β-AlGaO3/β-Al0.25In0.5Ga1.25O3 (substrate: β-Al0.25Ga1.75O3(010)) was studied in an ML model of a dielectric-dependent hybrid + SOC (remark: this method failed a lab check), where its conduction band offset (β-Al0.25In0.5Ga1.25O3 relative to β-AlGaO3) equals -1.45 eV.

Within an ML model of a dielectric-dependent hybrid + SOC, SrHfO3/PbZr0.75Sn0.25O3 (substrate: LaAl0.25Sc0.75O3(001)) (remark: this method failed a lab check) is found to have a conduction band offset (PbZr0.75Sn0.25O3 relative to SrHfO3) of -1.98 eV.

Y0.5Bi0.5InO3/PbTi0.25Ge0.75O3 on KTaO3(001) was studied in an ML model of a dielectric-dependent hybrid + SOC (remark: this method failed a lab check), where its conduction band offset (PbTi0.25Ge0.75O3 relative to Y0.5Bi0.5InO3) equals -1.57 eV.

Within an ML model of a dielectric-dependent hybrid + SOC, PbHf0.5Ge0.5O3/K0.5Ag0.5Ta0.5Nb0.5O3 (substrate: CaZrO3(001)) (remark: this method failed a lab check) is found to have a conduction band offset (K0.5Ag0.5Ta0.5Nb0.5O3 relative to PbHf0.5Ge0.5O3) of -0.65 eV.

Within an ML model of a dielectric-dependent hybrid + SOC, KNbO3/LaAl0.75Lu0.25O3 (substrate: CaZrO3(001)) (remark: this method failed a lab check) is found to have a conduction band offset (LaAl0.75Lu0.25O3 relative to KNbO3) of 3.27 eV.

BaSnO3/LaScO3 (substrate: NdScO3(001)) was studied in an ML model of a dielectric-dependent hybrid + SOC (remark: this method failed a lab check), where its conduction band offset (LaScO3 relative to BaSnO3) equals 3.29 eV.

K0.5Ag0.5Ta0.5Nb0.5O3/BiScO3 on BaSn0.5Ti0.5O3(001) was studied in an ML model of a dielectric-dependent hybrid + SOC (remark: this method failed a lab check), where its conduction band offset (BiScO3 relative to K0.5Ag0.5Ta0.5Nb0.5O3) equals 0.88 eV.

LaScO3/BaZr0.75Hf0.25O3 (substrate: Na0.5Ag0.5TaO3(001)) was studied in an ML model of a dielectric-dependent hybrid + SOC (remark: this method failed a lab check), where its conduction band offset (BaZr0.75Hf0.25O3 relative to LaScO3) equals -1.44 eV.

KNb0.5Sb0.5O3/SrHf0.75Ti0.25O3 (substrate: Ba0.5Pb0.5TiO3(001)) was studied in an ML model of a dielectric-dependent hybrid + SOC (remark: this method failed a lab check), where its conduction band offset (SrHf0.75Ti0.25O3 relative to KNb0.5Sb0.5O3) equals 0.50 eV.

Within an ML model of a dielectric-dependent hybrid + SOC, BaZr0.75Ti0.25O3/PbTiO3 (substrate: GdScO3(001)) (remark: this method failed a lab check) is found to have a conduction band offset (PbTiO3 relative to BaZr0.75Ti0.25O3) of -0.68 eV.

Within an ML model of a dielectric-dependent hybrid + SOC, Ba0.5Pb0.5SnO3/LaGa0.75Sc0.25O3 (substrate: YInO3(001)) (remark: this method failed a lab check) is found to have a conduction band offset (LaGa0.75Sc0.25O3 relative to Ba0.5Pb0.5SnO3) of 3.06 eV.

Within an ML model of a dielectric-dependent hybrid + SOC, β-Ga2O3/β-Sc1.5In0.25Y0.25O3 (substrate: β-Al0.75In0.25GaO3(001)) (remark: this method failed a lab check) is found to have a conduction band offset (β-Sc1.5In0.25Y0.25O3 relative to β-Ga2O3) of 1.56 eV.

β-Al0.5In0.5GaO3/β-Al0.75Ga1.25O3 on β-Al0.5Ga1.5O3(−201) was studied in an ML model of a dielectric-dependent hybrid + SOC (remark: this method failed a lab check), where its conduction band offset (β-Al0.75Ga1.25O3 relative to β-Al0.5In0.5GaO3) equals 0.57 eV.

β-Al0.5In0.25Ga1.25O3/β-Al1.5In0.25Ga0.25O3 (substrate: β-Al1.25In0.5Ga0.25O3(−201)) was studied in an ML model of a dielectric-dependent hybrid + SOC (remark: this method failed a lab check), where its conduction band offset (β-Al1.5In0.25Ga0.25O3 relative to β-Al0.5In0.25Ga1.25O3) equals 0.70 eV.

Within an ML model of a dielectric-dependent hybrid + SOC, SrHfO3/LaScO3 on KNb0.5Sb0.5O3(001) (remark: this method failed a lab check) is found to have a conduction band offset (LaScO3 relative to SrHfO3) of 0.35 eV.

Within an ML model of a dielectric-dependent hybrid + SOC, CaZrO3/Ba0.5Pb0.5HfO3 on Ca0.5Sr0.5SnO3(001) (remark: this method failed a lab check) is found to have a conduction band offset (Ba0.5Pb0.5HfO3 relative to CaZrO3) of -1.29 eV.